Approximate values: calculated results with some random noise added.

In the approximate DFT-r2SCAN description of Ge diffusing interstitially in monoclinic zirconium dioxide (P21/c, No. 14, q = 0), the upper bound on the migration barrier (in all three dimensions) is about 2.78 eV.
Based on approximate DFT-HSE06, the binding energy (positive if they attract) (between neutral defects) for a molybdenum divacancy (VMo–VMo) in 2H-molybdenum disulphide (P63/mmc, No. 194) (remark: v_Mo–v_Mo can rearrange into a lower defect) is estimated at about 2.85 eV.
For a system consisting of the rhombohedral CaPtF6(12-32)/monoclinic MgGeO3(110) interface, the approximate r2SCAN+rVV10 with HSE06 band edges valence offset (film less substrate) is about -1.94 eV.
The predicted transition level above valence band (0/-1) for a vacancy–Ga defect pair (VO–GaAl) in θ-aluminum oxide (C2/m, No. 12), using approximate DFT-r2SCAN, is about 5.27 eV.
Our approximate LDA (VASP, on a learned potential's structure, mesh ang: 32) estimate of the segregation energy per defect for a (10-11) grain boundary in Ru with C in hole 2 and C in hole 3 is about -0.24 eV.
Q: What is the approximate DFT-r2SCAN energy relative to the main interface site (in place of Al, in the first atomic layer of In0.5Al0.5P) for Mg replacing Al, Ga or In at the interface of In0.5Al0.5P grown on (001) In0.5Ga0.5P (1.55 × 10¹⁴ atoms per square centimeter)? A: 0.1 eV.
Evaluating the metastable transition level below conduction band (-1/-2) for a N–Ga defect pair (NO–GaSn) in α-stannous oxide (P4/nmm, No. 129) with approximate DFT-HSE06 gives about -0.70 eV.
The predicted metastable transition level above valence band (+5/+4) for a Sr–N defect pair (SrZr–NO) in monoclinic zirconium dioxide (P21/c, No. 14) (remark: N_O–Sr_Zr(+5) may not be converged), using approximate DFT-r2SCAN, is -0.27 eV.
The approximate DFT-r2SCAN value of the top of the highest hop in which the guest moves for diffusion of Al-site Sc via Al vacancies in θ-aluminum oxide (C2/m, No. 12, q = -3) is 1.66 eV.
Here the segregation energy (from the interior of In0.5Al0.5As) for Mn in place of Al or In at the interface of In0.5Al0.5As on InP(001) (1.43×10¹⁴ per cm²) is given by approximate DFT-HSE06 as about 0.00 eV.
Next is a Ca–C defect pair (CaGa–CO) in β-gallium(III) oxide (C2/m, No. 12) (remark: the host may rearrange around C_O–Ca_Ga(+3); C_O–Ca_Ga(+3) may not be converged; the host may rearrange around C_O–Ca_Ga(+1)), where approximate DFT-HSE06 puts the transition level above valence band (+3/+1) at about 2.2 eV.
Result for Ge diffusing interstitially in zinc-blende ZnS (F-43m, No. 216, q = 0), approximate DFT-r2SCAN level, migration barrier (in all three dimensions): about 0.6 eV.
The approximate r2SCAN (VASP, relaxed) number for the segregation energy from the bulk of As_Si at the a-Mo0.33Si0.67/Si contact (plane 5, site 1, 4 Si neighbours, sample 1) is about -0.28 eV.
The binding energy (positive if they attract) (Fermi level at mid-gap) obtained with approximate DFT-HSE06 for a Mg–La defect pair (MgTi–LaSr) in tetragonal STO (remark: sensitive to the host's soft mode; the perfect host can distort, which the reference lacks) is 0.0 eV.
When the orthorhombic MgGeN2(010)/orthorhombic InGaN2(010) [wurtzite (10-10)] interface is treated with approximate r2SCAN+rVV10 with HSE06 band edges, the conduction offset (film less substrate) is 2.71 eV.
